{"compound": "AlRuY2", "space_group": "P4/mmm", "system": "(102) surface", "method": "ML-DFT-r2SCAN", "E_vac − EF [eV]": 3.47}
{"compound": "CrMgO7PrSr3", "space_group": "Cm", "method": "ML-r2SCAN+U, with HSE06's ε∞", "low-frequency dielectric constant": 17.4}
{"compound": "SiO2/HfO2 (amorphous, oxide dipole layer with Ca/Sc = 75/25)", "method": "ML-DFT-r2SCAN", "remark": "a learned potential made the glass; this method failed a lab check; the HfO2 is largely crystalline", "threshold voltage shift [V]": -0.694}
{"compound": "BaF6Np", "space_group": "Fm-3m", "method": "ML-DFT-r2SCAN", "low-frequency dielectric constant": 5.73}
{"compound": "Cr3La4", "space_group": "I-43d", "system": "(411) surface", "method": "ML-DFT-PBEsol", "surface formation energy [J/m^2]": 0.95}
{"compound": "LaGa0.25Sc0.75O3/SrSnO3 heterojunction, strained to PrScO3 (001)", "method": "an ML model of a dielectric-dependent hybrid+SOC", "remark": "this method failed a lab check", "valence band offset (LaGa0.25Sc0.75O3 relative to SrSnO3) [eV]": 0.66}
{"compound": "FeO12Te3Tl2", "space_group": "R-3m", "method": "ML-DFT-r2SCAN", "electron band mass [m_0]": 1.30}
{"compound": "α-AlCl4Cu", "system": "Te-on-Cl substitution (TeCl)", "method": "ML-r2SCAN with HSE06 band edges", "remark": "further charges may be stable", "(0/-) acceptor level above the valence band [eV]": 2.33}
{"compound": "CrAl2", "space_group": "I41/amd", "method": "ML-DFT-r2SCAN", "intrinsic resistivity at 300 K [uOhm cm]": 34.6}
{"compound": "hexagonal NbN (10-12) deposited on cubic Dy2O3 (110)", "method": "ML-r2SCAN+rVV10 with HSE06 band edges", "remark": "this method failed a lab check; 4f levels left out", "electron barrier height [eV]": 1.14}
{"compound": "Ca3Ge2Si2", "space_group": "C2/m", "method": "ML-DFT-r2SCAN", "formation energy [eV atom⁻¹]": -0.59}
{"compound": "monoclinic NbAs2 (10-1)/hexagonal Ti2AlN (0001)", "method": "ML-r2SCAN+rVV10", "remark": "this method failed a lab check", "work of separation [J/m^2]": 3.60}
{"compound": "fcc Al", "system": "dilute Ta dopant", "method": "ML-DFT-r2SCAN", "solution energy E_sol (elemental solute reference) [eV]": -0.74}
{"compound": "B4Ru4U", "space_group": "I4_1/acd", "method": "ML-DFT-r2SCAN", "formation energy [eV atom⁻¹]": -0.49}
{"compound": "KCu2VS4", "space_group": "R3m", "method": "ML-DFT-r2SCAN", "hole mass [m_0]": 1.27}
{"compound": "Y2O2S", "space_group": "P-3m1", "system": "at 300 K", "method": "ML-DFT-r2SCAN", "isotope-pure lattice thermal conductivity (LTC) [W/(m K)]": 16.8}
{"compound": "MgTiCSO8", "space_group": "C2/c", "method": "ML-DFT-HSE06", "predicted bandgap [eV]": 4.01}
{"compound": "Br5C3F6GaPb", "space_group": "C2/c", "method": "ML-DFT-r2SCAN", "electron band mass [m_0]": 2.63}
{"compound": "melt-quenched amorphous Ti0.88Sr0.12OxNy (N/(N+O) = 0.52)", "method": "ML-DFT-r2SCAN", "remark": "a learned potential made the glass", "static dielectric constant": 32.3}
{"compound": "InPS4", "space_group": "I-4", "system": "P on the In site (PIn)", "method": "ML-r2SCAN+rVV10 with HSE06 band edges", "remark": "further charges may be stable", "(+/0) donor level above the valence band [eV]": 1.25}
{"compound": "fcc Au", "system": "dilute Sn dopant", "method": "ML-DFT-r2SCAN", "solution energy E_sol (elemental solute reference) [eV]": 0.10}
{"compound": "ZnInPdAu", "space_group": "P63/mmc", "method": "ML-DFT-r2SCAN", "shear modulus [GPa]": 28.7}
{"compound": "rhombohedral KErTe2 (10-14) on cubic Cu2O (111)", "method": "ML-r2SCAN+rVV10 with HSE06 band edges", "remark": "4f levels left out", "valence band offset (KErTe2 relative to Cu2O) [eV]": 0.33}
{"compound": "BrCl3RbSb", "space_group": "P-1", "system": "vacant Cl site (VCl), growth conditions most conducive to defect formation", "method": "ML-r2SCAN with HSE06 band edges", "remark": "further charges may be stable", "formation energy with the Fermi level at midgap [eV]": 0.92}
{"compound": "GeFe2Ir3", "space_group": "Cmmm", "method": "ML-DFT-r2SCAN", "bare plasma frequency ωpl [eV]": 3.50}
{"compound": "AlO6TaZr", "space_group": "P321", "system": "(03-32) surface, from the bulk band edges", "method": "ML-DFT-HSE06", "VBM depth below vacuum [eV]": 8.67}
{"compound": "melt-quenched amorphous Al2O3/La2O3-doped SiO2 (5.4 mol% Al2O3 and 2.2 mol% La2O3)", "method": "ML-DFT-HSE06", "remark": "a learned potential made the glass", "predicted energy gap including band tails [eV]": 6.02}
{"compound": "Sr3Ga2O6", "space_group": "I4/mmm", "system": "interstitial Ga", "method": "ML-DFT-HSE06", "remark": "further charges may be stable", "(+/0) donor level above the valence band [eV]": 2.87}
{"compound": "monoclinic GdTaO4 (001) on orthorhombic PdSe2 (001)", "method": "ML-r2SCAN+rVV10 with HSE06 band edges", "remark": "4f levels left out", "valence band offset (GdTaO4 relative to PdSe2) [eV]": -3.09}
{"compound": "Sn", "space_group": "I4_1/amd", "system": "dilute Zn dopant", "method": "ML-DFT-r2SCAN", "solution energy E_sol (elemental solute reference) [eV]": 0.35}
{"compound": "amorphous Fe63Co15Al10Zr12", "method": "ML-DFT-r2SCAN", "remark": "a learned potential made the glass", "density ρ [g/cc]": 7.20}
{"compound": "Mg3W on amorphous ZrO2", "method": "ML-DFT-r2SCAN", "remark": "a learned potential made the glass", "unrelaxed Wad [J/m^2]": 2.07}